Surrogate-model predictions

Crystal & Symmetry & System & Theory & Result \\
\hline
wurtzite AlN & P63mc & complex of an As_N substitution and Ti at an Al site & ML-estimated HSE06 & binding energy, neutral complex from neutral partners 0.49 eV \\
bixbyite Y2O3 & - & Sb on Y's site next to interstitial O & surrogate HSE06 & stabilization energy of the pair in Sb_Y(-2) + O_i(-2) → Sb_Y–O_i(-4) -1.2 eV \\
3C-GaP & - & Ti-on-Ga substitution next to the Ca_Ga substitutional defect & estimated HSE06 & pair binding energy at total charge -1 0.11 eV \\
zinc-blende AlAs & F-43m & complex of substitutional Li on the Al sublattice and Li at an Al site & ML-predicted HSE06 & binding energy for E_F pinned at the conduction band's bottom -1.57 eV \\
wurtzite ZnO & P63mc & copper interstitial paired with a manganese interstitial & ML-predicted HSE06 & stabilization energy of the pair in Cu_i(+1) + Mn_i(+2) → Cu_i–Mn_i(+3) -0.59 eV \\
monoclinic ZrO2 & - & complex of chlorine substituting for oxygen and a W_Zr substitution & ML-HSE06 & pair binding energy at total charge +5 -0.9 eV \\
wurtzite GaN & - & substitutional Si on the Ga site immediately neighbouring the V_Ga defect & surrogate HSE06 & complex binding energy, Si_Ga(+1) + v_Ga(-2) → Si_Ga–v_Ga(-1) 1.23 eV \\
rock-salt MgO & - & Na substituting for Mg with substitutional Ag on the Mg site as its nearest neighbour & ML-HSE06 & binding energy for all-neutral constituents 0.98 eV \\